Estimates, from a fitted model

# ML-estimated volume per atom [Å³]
SnTeH₁₀C₄O₂: 11.84
Al₃Au₂F₆Na₂: 14.76
NaLiCaSi4O11: 12.55
Ba₀.₀₅O₃Sr₀.₉₅Ti: 11.96
Hf₂Ni₁₂P₇: 11.94
H₇Mg₂O₆P₄: 12.33
Sr₂MnGaO₄.₈F₁.₂: 12.22
Ag₃Ge₄: 18.74
Br₃GeLa₃ [I4₁32, #214]: 32.3
As₃KO₉Zn [R32, #155]: 14.55
Na5AgC5N3ClO3: 16.30
Bi₄Ge₀.₆Si₂.₄O₁₂: 14.32
LiNiO₉P₃: 11.55
ClHNa₃O₅PSr: 14.15
LiNb3O9: 11.49
AsH₂S₆V [C2/m, #12]: 19.50
Ti5Te5Cl: 23.0
InKTe₃Zn: 33.7
Y5Si2.2Ge0.8: 24.4
Al₄Ge₀.₉₅Sn₀.₀₅S₇: 21.9
As₄MgPd₆: 16.04
Er6Zn23Si: 17.35
K₂.₇Cs₀.₃VS₄: 28.9
NbAg2F2S8: 20.2
B₄Gd₄O₂₃Sm₂Ti₄: 11.53
C₂Ni₂W: 9.65
Co₂DyO₅Sr: 11.86
F₆SnSr: 17.21
Fe₄LuSb₈: 20.5
C₆N₁₆O₆PtTa₂: 15.78
Br₂Cu₄O₂S: 17.55
Cs₄I₆Sb: 49.5